Calculated results with some random noise added

Formula & Case & Method & Remark & Result \\
\hline
wurtzite GaN & nearest-neighbour configuration of the V_Ga defect and C occupying one Ga site & approximate HSE06 & - & pair binding energy (C_Ga(+1) + v_Ga(-3) → C_Ga–v_Ga(-2)) 2.36 eV \\
monoclinic HfO2 & N on O's site next to Nb on Hf's site & approximate HSE06 & N_O–Nb_Hf(+6) may not be converged & transition level above valence band (+6/+5) 0.19 eV \\